## monoclinic CuYSe2 (space group No. 12), Pr replacing Y, optimal growth conditions for forming the defect
ML-r2SCAN with HSE06 band edges results
remark: further charges may be stable
defect formation energy E^f for a mid-gap Fermi level: 0.24 eV

## orthorhombic WNa4Se4S (space group No. 19), vacant S site, optimal growth conditions for forming the defect
ML-r2SCAN with HSE06 band edges results
remark: further charges may be stable
defect formation energy E^f for a mid-gap Fermi level: 1.68 eV

## hexagonal BaGeSb (space group No. 187), (10-10) slab
ML-r2SCAN+rVV10 results
work function Φ: 3.44 eV

## monoclinic IrSb2 (space group No. 14), H interstitial defect, optimal growth conditions for forming the defect
ML-r2SCAN with HSE06 band edges results
remark: further charges may be stable
defect formation energy E^f for a mid-gap Fermi level: 1.38 eV

## RbF(100) on CuInSe2(103)
ML-r2SCAN+rVV10 results
remark: this method failed a lab check
W_sep: 0.30 J/m²

## Ge14H8Sc2O4 (space group P-1)
ML-r2SCAN+rVV10 results
effective hole mass: 0.58 m₀

## tetragonal ZnNiLa4 (space group No. 97)
ML-r2SCAN results
ρ(300 K): 173 μΩ cm

## tetragonal Ir3VNb4 (space group No. 123)
ML-r2SCAN results
estimated bandgap: 0.00 eV

## BaCa2Au2 (space group P21/m)
ML-r2SCAN results
intraband plasma frequency: 2.59 eV

## monoclinic NbSr2N3 (space group No. 15), neutral vacant N site, N-rich conditions
ML-r2SCAN results
E_form: 3.53 eV

## Cd(0001)/rutile-structured MgF2(101) interface
ML-r2SCAN+rVV10 with HSE06 band edges results
barrier height ΦBn: 2.63 eV

## melt-quenched amorphous phosphorus-tellurium-sulfur (19 at.% P, 34 at.% Te and 47 at.% S)
ML-r2SCAN results
remark: a learned potential made the glass
εs: 16.3

## Ni(001) on Ti-ended Ti3SiC2(0001) (312 MAX structure)
ML-r2SCAN+rVV10 results
remark: this method failed a lab check
W_sep: 5.47 J/m²

## bilayer SiCl3
ML-r2SCAN+rVV10 results
remark: this method failed a lab check
work of separation W_sep: 0.135 J/m²

## cubic Fe4Cd3BeY12Ca4 (space group No. 216)
ML-r2SCAN results
modulus of elasticity in shear: 23.6 GPa

## HfNI (space group R-3m)
ML-r2SCAN+rVV10 results
effective hole mass: 0.67 m₀

## Mo3Lu gate on a-Al2O3
ML-r2SCAN results
remark: a learned potential made the glass
work of separation with slabs frozen at the interface geometry: 2.92 J/m²

## Se in the Ag matrix (T = 550 K)
ML-r2SCAN results
free energy of solute segregation to grain boundaries: -0.33 eV

## cubic Zn3LaN3 (space group No. 214)
ML-r2SCAN results
estimated bandgap: 1.07 eV

## tetragonal BeCu2GeSe4 (space group No. 82), H interstitial defect
an ML model of the study of a defect (r2SCAN+rVV10, against HSE06's band edges) results
remark: further charges may be stable
defect formation energy E_f (EF at midgap, most favorable chemical potentials): 1.94 eV

## Na2PuSbSe4 (space group P2/m)
ML-r2SCAN+rVV10 results
electron effective mass: 10.8 m₀

## cubic AuWTi2 (space group No. 225), (110) slab
ML-r2SCAN results
work function Φ: 4.53 eV

## ZnCO3 (space group Pnma), neutral O vacancy, O-rich
ML-r2SCAN results
E_form: 4.41 eV

## Li3CaCuTe3 (space group P21/m), Te vacancy, in the growth that favours it most
ML-r2SCAN+rVV10 with HSE06 band edges results
remark: further charges may be stable
defect formation energy E^f for a mid-gap Fermi level: 3.01 eV